# Approximate values from a learned model for possibly hypothetical materials

Task: estimate the ML-r2SCAN with HSE06 band edges result for LaPt5 on GaP(001) (remark: this method failed a lab check).
Answer: electron barrier height 1.28 eV

Task: estimate the ML-r2SCAN+rVV10 result for Al2HfSe5 (aluminum hafnium selenide) (P21/m).
Answer: modulus of elasticity in shear 18.0 GPa

Task: estimate the ML-r2SCAN+rVV10 result for the tetragonal Zr5Te4(110)/4H SiC(0001)A interface (remark: this method failed a lab check).
Answer: ideal work of separation 2.19 J m-2

Task: estimate the ML-DFT (r2SCAN) result for a dilute Ti dopant in Hf (P63/mmc).
Answer: heat of solution ΔH_sol from the pure element 0.21 eV

Task: estimate the ML-DFT (r2SCAN) result for the (20-21) intermetallic Hf4Ni3 surface (P6/mmm).
Answer: electron work function 3.87 eV

Q: What does ML-r2SCAN+rVV10 give for a-(Ga2O3)0.328(In2O3)0.311(ZnO)0.361 (remark: a learned potential made the glass)?
A: The dens. is 5.99 g cm⁻³.

Q: What does ML-DFT (r2SCAN) give for MgHf2PaN4 (P4/mmm)?
A: The estimated VBM–CBM gap is 0.00 eV.

Task: estimate the ML-hybrid DFT (HSE06) result for La3BiO6 (lanthanum bismuth oxide) (R-3).
Answer: estimated VBM–CBM gap 3.89 eV

Q: What does ML-DFT (r2SCAN) give for Er2Zr3Si4 (F-43m)?
A: The plasma frequency is 1.82 eV.

Task: estimate the ML-DFT (r2SCAN) result for intermetallic Hf2CuInGa2 (P3m1).
Answer: estimated VBM–CBM gap 0.00 eV

Q: What does ML-r2SCAN+rVV10 give for amorphous 78.5SnO2·7.5Ga2O3·14SiO2 (remark: a learned potential made the glass)?
A: The per-atom formation energy is -1.90 eV per atom.

Task: estimate the ML model of a dielectric-dependent hybrid+SOC result for KTaO3/PbZrO3 (substrate: NdScO3(001)) (remark: this method failed a lab check).
Answer: valence band offset (KTaO3 relative to PbZrO3) -0.92 eV